Q: What does ML-DFT (r2SCAN) give for triclinic Pd4Au7 in P-1?
A: The elastic stiffness C11 is 225 GPa.